Surrogate-model predictions

a film of Ti2AlN (0001) [P63/mmc] on magnesium silicon nitride (120) [Pna21] was studied in surrogate r2SCAN+rVV10 (remark: this method failed a lab check: work of separation), where its W_sep equals 3.56 J/m². Within surrogate r2SCAN+rVV10, a film of Ti5Si4 (001) [P41212] on AgScO2 (01-12) [R-3m] (remark: this method failed a lab check: work of separation) is found to have a W_sep of 2.33 J/m².